{"compound": "SrCaMn", "space_group": "P63/mmc", "method": "ML-r²SCAN", "450 nm reflectance [%]": 52.0}
{"compound": "Hf4Al4In3Pd3Rh4", "space_group": "C2/m", "method": "ML-r²SCAN", "450 nm reflectance [%]": 47.3}
{"compound": "Mg8In2Ga", "space_group": "C2/m", "method": "ML-r²SCAN", "450 nm reflectance [%]": 86.0}
{"compound": "La10Si8Sn3", "space_group": "P-62m", "method": "ML-r²SCAN", "450 nm reflectance [%]": 47.0}
{"compound": "Nb2YIn3", "space_group": "Cmmm", "method": "ML-r²SCAN", "450 nm reflectance [%]": 49.0}
{"compound": "YIr4Si4", "space_group": "P42/n", "method": "ML-r²SCAN", "450 nm reflectance [%]": 42.5}
{"compound": "SAg4Al2", "space_group": "I4/mmm", "method": "ML-r²SCAN", "450 nm reflectance [%]": 52.2}
{"compound": "IrB", "space_group": "P-6m2", "method": "ML-r²SCAN", "450 nm reflectance [%]": 46.6}